Provenance: each value below was estimated by a machine-learned model emulating the named method, and none was calculated or measured. Some random noise has been added.

Result for the Br-on-Ge substitution and a single vanadium atom replacing Si in adjacent positions in the SiGe lattice, surrogate HSE06 level, defect binding energy (pair and separate parts all uncharged, positive means bound): about 2.0 eV.
With exchange and correlation described by surrogate r2SCAN, the bulk-to-interface segregation energy for an interstitial Ru atom at the boundary between SiGe(110) and a film of Ru2Si (remark: an idealized interface) is -2.1 eV.
According to surrogate HSE06, the incremental interstitial binding energy for a vacancy whose nearest neighbours include one In in Ge after capturing interstitial Cu (remark: all defects neutral) equals about 2.5 eV.
For the interfacial segregation energy (energy at the preferred interface site, taking the semiconductor interior as zero) of an interface between Ni4B3 (relaxed from COD 1510942) and Si(001) containing the Au_i defect (remark: an idealized interface), surrogate r2SCAN yields about -3.04 eV.
Modelling S substituting for C with Sr occupying one C site as its nearest neighbour in diamond with surrogate HSE06, one finds that the defect binding energy (pair and separate parts all uncharged, positive means bound) is 4.04 eV.
The value we adopt for the surrogate HSE06 total neutral-cluster binding energy of a vacancy decorated with four Sn on adjacent substitutional sites in Ge (Fd-3m) is 2.1 eV.
For a system consisting of a single Al interstitial immediately neighbouring interstitial vanadium in GaSb, the surrogate HSE06 neutral-pair binding energy (positive when the pair is more stable than its separate neutral parts) is about 1.6 eV.
In the case of ZnTe (F-43m) containing one Fe atom in place of a host Zn atom and the Co interstitial as nearest neighbours (remark: all defects neutral), the pair binding energy from surrogate HSE06 is 1.74 eV.
For the Cd(0001)/V-ended VB2(0001) (aluminium diboride structure) boundary decorated with C at 14.8 atoms per nm² (remark: this method has passed no lab check, and failed one on pairs that react), the surrogate r2SCAN+rVV10 relaxed work of separation is about 0.6 J/m².
We consider Au(001) on CaWO4(001) (scheelite structure) with 11.9 atoms/nm² of Al between them (remark: not checked against measurements), for which the surrogate r2SCAN interfacial work of separation is about 0.2 J/m2.
Applied to Cu(111) on Nb-ended NbB2(0001) (aluminium diboride structure) with 5.3e14 N atoms per square centimetre trapped beneath the film (remark: this method has passed no lab check, and failed one on pairs that react), surrogate r2SCAN+rVV10 gives the relaxed separation energy per unit area as 3.06 J/m2.
In this work, the pair dissociation energy (energy needed to split the neutral pair into isolated neutral defects) for the first-neighbour pair formed by an interstitial Pd atom and Ru occupying one Sr site in SrTiO3 (I4/mcm) at the surrogate HSE06 level is 2.5 eV.
